C8H6ClF3N2O4 (P-1), F migration by the vacancy mechanism, charge: -1, path: the easiest / ML-r2SCAN+rVV10 on a learned potential's paths / E_m: 0.86 eV
silver aluminum disulfide (I-42d, tetragonal), silver interstitial migration, ion charge: 1, path: the easiest / ML-r2SCAN on a learned potential's paths / E_m: 0.06 eV
inverse spinel nickel gallate (Imma, orthorhombic), gallium vacancy hopping, ion charge: 3, path: the easiest / ML-r2SCAN+U on a learned potential's paths / E_m: 0.90 eV
CaGa2O(ScO3)2 (R-3c, rhombohedral), calcium interstitial migration, ion charge: 2, path: the easiest / ML-HSE06 on a learned potential's paths / E_m: 0.75 eV
WReFeB6 (Pnma, orthorhombic), boron interstitial migration, path: the easiest / ML-r2SCAN on a learned potential's paths / E_m: 1.01 eV
IrPdAs (P4/nmm, tetragonal), iridium vacancy hopping, path: the easiest / ML-r2SCAN on a learned potential's paths / E_m: 2.29 eV
barium iron tantalate (P2_1/c, monoclinic), barium vacancy hopping, ion charge: 2, path: the easiest / ML-r2SCAN+U on a learned potential's paths / E_m: 3.99 eV
Sc4Cr2Si3 (C2/m), Si migration by the vacancy mechanism, path: the easiest / ML-r2SCAN on a learned potential's paths / E_m: 1.60 eV
Sr2CaWN4 (Fddd, orthorhombic), calcium interstitial migration, ion charge: 2, path: the easiest / ML-r2SCAN on a learned potential's paths / E_m: 0.69 eV
Cu3NbTeO3 (P2_1, monoclinic), copper interstitial migration, ion charge: 1, path: the easiest / ML-HSE06 on a learned potential's paths / E_m: 0.16 eV
In2Ag5 (R-3m), Ag migration by the vacancy mechanism, path: the easiest / ML-r2SCAN on a learned potential's paths / E_m: 0.37 eV
Y2Cu2Ga3 (C2/m, monoclinic), copper interstitial migration, path: the easiest / ML-r2SCAN on a learned potential's paths / E_m: 0.37 eV